Compound  Symmetry  Case  Theory  Remark  Result
Hf3Ag2Ge3  #1  -  ML-r²SCAN  -  formation energy -0.40 eV per atom
Ca8ZrTi7O24  I4mm  neutral Ti vacancy, Ti-rich  ML-r²SCAN  -  formation enthalpy 14.21 eV
ZrTiZnIn  #10  -  ML-r²SCAN  -  incompressibility 102 GPa
germanium disulfide  #14  S-site As  ML-HSE06  further charges may be stable  (+1/0) donor level above the valence band 1.17 eV
4M-yttrium fluoroselenide  -  F-site O  ML-HSE06  further charges may be stable  (0/-1) acceptor level above the valence band 0.19 eV
chalcopyrite zinc germanium nitride  -  H in an interstitial position, in the growth that favours it most  ML-r2SCAN with HSE06 band edges  further charges may be stable  midgap formation energy 1.15 eV
glassy Zr0.67Hf0.33O2  -  -  ML-r²SCAN  a learned potential made the glass  DC dielectric constant 22.6
CaGe2N2  R-3m  -  ML-r2SCAN and r2SCAN+rVV10  -  optical permittivity ε_opt 7.91
RuB2 contact on diamond(100)  -  -  ML-r²SCAN  -  γ_int 4.14 J m⁻²
SrMnWO6  Pmmm  at 300 K  ML-r2SCAN+U  -  isotopically pure lattice thermal conductivity 6.5 W/(m·K)
(221) Rb2TeF4 surface  #123  -  ML-r²SCAN  -  surface energy 0.13 J m⁻²
AgLiZnSiTe4  #82  at 300 K  ML-r2SCAN+rVV10  -  isotopically pure lattice thermal conductivity 2.35 W/(m·K)